| formula | functional | remark | CBO (second layer − the first layer) [eV] |
|---|---|---|---|
| In0.4375Al0.125Ga0.4375As/In0.875Al0.125P heterojunction, pseudomorphic on GaAs(110) | ML-HSE06 with spin–orbit coupling | this method failed a lab check | 0.2 |
| ZnTe/Al0.9375Ga0.0625Sb heterojunction, pseudomorphic on InAs0.9375P0.0625(110) | ML-HSE06 with spin–orbit coupling | this method failed a lab check | -0.2 |
| Hg0.6875Mg0.3125Te/Cd0.8125Mg0.1875Te heterojunction, pseudomorphic on CdTe(110) | ML-HSE06 with spin–orbit coupling | this method failed a lab check | 0.7 |
| Si0.34375Ge0.65625/Si heterojunction, pseudomorphic on Si0.75Ge0.25(001) | ML-HSE06 with spin–orbit coupling | this method failed a lab check | -0.4 |
| InAs/In0.125Al0.875As0.1875Sb0.8125 heterojunction, pseudomorphic on MgS0.5Te0.5(110) | ML-HSE06 with spin–orbit coupling | this method failed a lab check | 1.2 |
| In0.4375Ga0.5625As/ZnSe0.8125Te0.1875 heterojunction, pseudomorphic on ZnSe(110) | ML-HSE06 with spin–orbit coupling | this method failed a lab check | 0.5 |
| GaAs0.0625P0.3125Sb0.625/Cd0.625Mg0.375S0.6875Se0.25Te0.0625 heterojunction, pseudomorphic on GaAs(001) | ML-HSE06 with spin–orbit coupling | this method failed a lab check | -0.5 |
| In0.1875Ga0.8125As0.5625P0.4375/AlAs on In0.0625Al0.9375P(001) | ML-HSE06 with spin–orbit coupling | this method failed a lab check | -0.4 |
| AlAs0.25Sb0.75/In0.75Al0.25As0.75Sb0.25 heterojunction, pseudomorphic on InAs0.8125P0.1875(001) | ML-HSE06 with spin–orbit coupling | this method failed a lab check | -0.9 |
| In0.5Ga0.5As0.5625Sb0.4375/In0.5Al0.5As0.25Sb0.75 on In0.0625Ga0.9375Sb(001) | ML-HSE06 with spin–orbit coupling | this method failed a lab check | 0.7 |
| In0.3125Ga0.6875As/In0.8125Ga0.1875As0.375P0.625 heterojunction, pseudomorphic on In0.81Al0.19As(001) | ML-HSE06 with spin–orbit coupling | this method failed a lab check | 0.2 |
| In0.9375Al0.0625P/In0.0625Al0.5Ga0.4375As0.375Sb0.625 heterojunction, pseudomorphic on InAs(001) | ML-HSE06 with spin–orbit coupling | this method failed a lab check | 0.5 |
| GaP0.4375Sb0.5625/In0.25Ga0.75As0.3125P0.6875 on In0.5625Ga0.4375P(001) | ML-HSE06 with spin–orbit coupling | this method failed a lab check | -0.2 |
| GaAs0.0625Sb0.9375/MgS0.75Te0.25 heterojunction, pseudomorphic on Hg0.375Mg0.625S(110) | ML-HSE06 with spin–orbit coupling | this method failed a lab check | 0.4 |
| Hg0.0625Cd0.1875Mg0.75Se/InAs0.0625P0.9375 on Zn0.625Cd0.375Se(001) | ML-HSE06 with spin–orbit coupling | this method failed a lab check | -0.3 |
| Al0.75Ga0.25As0.875P0.125/AlAs0.8125P0.1875 heterojunction, pseudomorphic on GaAs(001) | ML-HSE06 with spin–orbit coupling | this method failed a lab check | -0.2 |
| In0.1875Ga0.8125N/In0.125Ga0.875N heterojunction, pseudomorphic on AlN(0001) | ML-HSE06 with spin–orbit coupling | this method failed a lab check | 0.2 |
| In0.3125Ga0.6875As0.75Sb0.25/In0.4375Al0.5625As heterojunction, pseudomorphic on In0.5Ga0.5As(110) | ML-HSE06 with spin–orbit coupling | this method failed a lab check | 0.4 |
| ZnSe/Hg0.5Zn0.5S0.75Se0.25 heterojunction, pseudomorphic on InP(001) | ML-HSE06 with spin–orbit coupling | this method failed a lab check | -0.9 |
| GaAs0.4375P0.5625/In0.0625Al0.9375As heterojunction, pseudomorphic on GaAs0.25P0.75(110) | ML-HSE06 with spin–orbit coupling | this method failed a lab check | -0.6 |
| GaAs0.5Sb0.5/In0.75Al0.25As heterojunction, pseudomorphic on GaP0.875Sb0.125(001) | ML-HSE06 with spin–orbit coupling | this method failed a lab check | -0.4 |
| Si0.0625Ge0.9375/Al0.9375Ga0.0625As on GaAs(001) | ML-HSE06 with spin–orbit coupling | this method failed a lab check | 0.0 |
| Al0.875Ga0.125N/In0.3125Ga0.6875N heterojunction, pseudomorphic on GaN(0001) | ML-HSE06 with spin–orbit coupling | this method failed a lab check | -1.6 |
| In0.375Al0.375Ga0.25As/In0.5Al0.5P heterojunction, pseudomorphic on InP(001) | ML-HSE06 with spin–orbit coupling | this method failed a lab check | 0.2 |